Estimates, from a fitted model

compound | ML-estimated total thermal conductivity [W/m·K]
Pr2AgRuO6 [P2_1/c] is 1.7
Sn3Ir is 9
KRbSe [Pnma] is 1.3
Ba1.25La0.001F1.75 is 16
Mg3Ga2S6 is 2.7
Cs3Sb9(SeO8)4 is 2.4
Zr3Tb3InO12 is 1.6
CsI0.6Br0.4 is 0.78
BrClO2 is 1.5
Tl3TaSe4 is 0.34
AlZn2AgS4 is 1.7
ZnNiSb is 61
ordered Na1.5K0.5S is 3.6
LiRh4P12 is 7.3
Ca0.3Sr0.7F2 [Fm-3m] is 3.7
ReTeSe is 6.6